Estimated by a model fitted to DFT

compound & symmetry & system & theory & remark & result \\
\hline
wurtzite AlN & P63mc & Na on Al's site next to interstitial Ni & surrogate HSE & - & pair binding energy (> 0 is attractive) for (Na_Al–Ni_i) (q = +2) from Na_Al (q = 0) + Ni_i (q = +2) 1.27 eV \\
zircon-type ZrSiO4 & - & complex of P at the Si position and a Fe interstitial defect & ML-HSE & - & pair binding energy (> 0 is attractive) for neutral defects 0.97 eV \\
zinc-blende InP & F-43m & Nb on In's site next to Zn on In's site & ML-estimated HSE & - & pair binding energy (> 0 is attractive) for neutral defects 1.34 eV \\
MgO & - & N_i migration, -3 charge state & ML-r²SCAN & - & migration barrier 2.2 eV \\
wurtzite GaN & P63mc & vacancy of N next to interstitial Li & ML-estimated HSE & - & pair binding energy (> 0 is attractive) for (V_N–Li_i) (q = +1) from V_N (q = 0) + Li_i (q = +1) 0.51 eV \\
InGaZnO4 & P2/m & complex of Y at the Zn position and a Zn-on-Ga antisite defect, atomically ordered alloy & surrogate HSE & shallow levels aren't counted & charge-state transition level (+/0) referenced to the VBM 0.28 eV \\
alpha-quartz SiO2 & P3221 & Ca on Si's site next to interstitial H & ML-predicted HSE & - & pair binding energy (> 0 is attractive) for (Ca_Si–H_i) (q = +2) from Ca_Si (q = +1) + H_i (q = +1) 1.09 eV \\
monoclinic HfO2 & - & complex of Sc at the Hf position and Si at the Hf position & ML-predicted HSE & shallow levels aren't counted & charge-state transition level (-/2-) referenced to the VBM 4.89 eV \\
CaF2 & Fm-3m & complex of P at the Ca position and Ta at the Ca position & ML-HSE & - & pair binding energy (> 0 is attractive) for (P_Ca–Ta_Ca) (q = +4) from P_Ca (q = +1) + Ta_Ca (q = +3) -0.13 eV \\
Ge & - & complex of an O interstitial defect and a vanadium interstitial defect & ML-HSE & - & pair binding energy (> 0 is attractive) for neutral defects 0.59 eV \\
4H-SiC & P63mc & complex of F at the Si position and a C-site vacancy & surrogate HSE & shallow levels aren't counted & charge-state transition level (+/0) under the CBM 1.5 eV \\
beta-Ga2O3 & - & complex of a H interstitial defect and a Na interstitial defect & ML-estimated HSE & - & pair binding energy (> 0 is attractive) for Fermi level at the host's own trapped hole's level -0.22 eV \\
AlAs & - & complex of C at the Al position and Ta at the Al position & ML-estimated HSE & - & pair binding energy (> 0 is attractive) for (C_Al–Ta_Al) (q = +1) from C_Al (q = +1) + Ta_Al (q = 0) 0.44 eV \\
ZnO & - & complex of an O-on-Zn antisite defect and Sb at the Zn position & ML-predicted HSE & - & pair binding energy (> 0 is attractive) for neutral defects 2.5 eV \\
2H-MoS2 & - & complex of Nb at the Mo position and Y at the Mo position & ML-predicted HSE & shallow levels aren't counted & charge-state transition level (2-/3-) referenced to the VBM 1.04 eV \\
cubic BAs & - & complex of Ga at the B position and Sn at the B position & ML-estimated HSE & - & pair binding energy (> 0 is attractive) for neutral defects -0.13 eV \\
zinc-blende GaAs & F-43m & N on As's site next to interstitial Cl & ML-predicted HSE & - & pair binding energy (> 0 is attractive) for neutral defects 0.72 eV \\
ordered Hf0.5Zr0.5O2 & Pc & complex of Al at the Hf position and a Cu interstitial defect, atomically ordered alloy & estimated HSE & shallow levels aren't counted & charge-state transition level (+/0) under the CBM 2.82 eV \\
α-Al2O3 & R-3c & Mg on Al's site next to Re on Al's site & estimated HSE & - & pair binding energy (> 0 is attractive) for EF = Ev + Eg/2 0.54 eV \\
zinc blende ZnS & F-43m & complex of Cl at the S position and Ta at the Zn position & surrogate HSE & shallow levels aren't counted & charge-state transition level (+/0) referenced to the VBM 2.45 eV \\
monoclinic ZrO2 & P21/c & La on Zr's site next to interstitial Cu & ML-HSE & - & pair binding energy (> 0 is attractive) for (La_Zr–Cu_i) (q = -2) from La_Zr (q = -1) + Cu_i (q = -1) 0.17 eV \\
hexagonal BN & - & complex of La at the B position and O at the N position & ML-HSE & - & pair binding energy (> 0 is attractive) for (La_B–O_N) (q = 0) from La_B (q = 0) + O_N (q = 0) 3.26 eV \\
CuAu-I ordered InGaAs2 & P-4m2 & Be on In's site next to interstitial H, an ordered alloy & estimated HSE & - & pair binding energy (> 0 is attractive) for (Be_In–H_i) (q = 0) from Be_In (q = -1) + H_i (q = +1) 0.75 eV \\
antiferrodistortive SrTiO3 & - & complex of C at the Sr position and Na at the Sr position & ML-predicted HSE & - & pair binding energy (> 0 is attractive) for (C_Sr–Na_Sr) (q = -3) from C_Sr (q = -2) + Na_Sr (q = -1) -0.11 eV \\
diamond cubic Si & Fd-3m & K on Si's site next to interstitial H & surrogate HSE & - & pair binding energy (> 0 is attractive) for (K_Si–H_i) (q = 0) from K_Si (q = -1) + H_i (q = +1) 1.84 eV \\
cubic diamond (C) & - & complex of a substitutional S dopant and a K interstitial defect & ML-estimated HSE & - & pair binding energy (> 0 is attractive) for p-type limit, EF = Ev -2.25 eV \\
ceria (CeO2) & Fm-3m & Al on Ce's site next to Ti on Ce's site & surrogate HSE & - & pair binding energy (> 0 is attractive) for (Al_Ce–Ti_Ce) (q = 0) from Al_Ce (q = 0) + Ti_Ce (q = 0) 0.51 eV \\
Mo & - & diffusion of the C_Mo-V_Mo complex & estimated r²SCAN & - & migration barrier 1.46 eV \\
rhombohedral LaAlO3 & - & Br_i migration, +1 charge state & ML-r²SCAN & - & migration barrier 1.5 eV \\
cubic Sc2O3 & - & complex of a Sc-site vacancy and a C interstitial defect & surrogate HSE & shallow levels aren't counted & charge-state transition level (-/2-) referenced to the VBM 4.28 eV \\
Si3N4 & P63/m & Re migration by the interstitial mechanism, β-phase, charge +3 & ML-predicted r²SCAN & - & migration barrier 0.97 eV \\
anatase TiO2 & - & complex of Sc at the Ti position and a F interstitial defect & surrogate HSE & - & pair binding energy (> 0 is attractive) for (Sc_Ti–F_i) (q = 0) from Sc_Ti (q = 0) + F_i (q = 0) 0.72 eV \\